monoclinic Ag1 Cu2 Hf2 (C2/c) / ML-r²SCAN / intrinsic resistivity at 300 K: 55 micro-ohm cm
Pna21 BiInO3(100) on Amm2 KNbO3(010) / ML-r2SCAN+rVV10 (remark: this method failed a lab check) / interfacial work of separation: 2.15 J m⁻²